Within ML-r²SCAN+rVV10, amorphous Ti21.4Al7.1La7.1O64.3 (remark: a learned potential made the glass) is found to have a density of 4.42 g/cm³.
Within an ML model of an optimally tuned hybrid with spin-orbit coupling, W2Ge3O12 (P1, No. 1) is found to have an estimated band gap of 4.97 eV.
The (01-18) surface of Gd4IrTe3 (R-3m) was studied in ML-r2SCAN, where its work function equals 3.23 eV.
La_Sr in SrLiTeBr (P4/nmm, No. 129) was studied in ML-DD-RSH-CAM (remark: further charges may be stable), where its transition level above valence band (+1/0) equals 3.16 eV.
Al0.5Ga0.5As0.125Sb0.875/GaAs0.625P0.375 on GaAs(001) was studied in ML-HSE06 + spin-orbit coupling (remark: this method failed a lab check), where its electron barrier from the first layer into the second equals 0.11 eV.
Within ML-r2SCAN, Y2ZrZnRh (C2/c, No. 15) is found to have a plasma frequency of 2.39 eV.
Ti0.9Gd0.1O1.95 on GaN was studied in ML-r²SCAN with hybrid band edges (remark: a learned potential made the glass; this method failed a lab check), where its electron barrier equals 0.66 eV.
Sc2MgRuC (P4/mmm) was studied in ML-r2SCAN, where its estimated band gap equals 0.00 eV.